Approximate values from a learned model (not first-principles results):

crystal; space group; case; method; remark; result
barium zirconium sulfide (Ba5Zr4S13); No. 2; (10-1)-oriented surface, from the bulk band edges; ML-r2SCAN+rVV10; -; ionization energy 4.92 eV
Cs(NH3)NH2; No. 62; -; ML-DFT (r2SCAN); -; static dielectric constant 7.3
Sn; No. 227; Rh in dilute solid solution; ML-DFT (r2SCAN); -; heat of solution from its element 0.56 eV
Zn3(PS4)2; No. 147; -; ML-r2SCAN+rVV10; -; formation energy -0.52 eV/atom
BaLa3DySi3O13; No. 4; -; ML-DFT (r2SCAN); -; bulk modulus 114 GPa
Ba3(BO3)P; No. 194; N_{P}, at the allowed chemical potentials that minimize its formation energy; ML-r2SCAN with HSE06 band edges; further charges may be stable; formation energy with Fermi level in mid gap 2.11 eV
crystalline ZrVN2–amorphous HfO2 interface; -; -; ML-DFT (r2SCAN); a learned potential made the glass; unrelaxed work of separation 2.12 J/m²
amorphous Ga14Ge27Se59; -; -; ML-r2SCAN+rVV10; a learned potential made the glass; density 4.60 g/cm³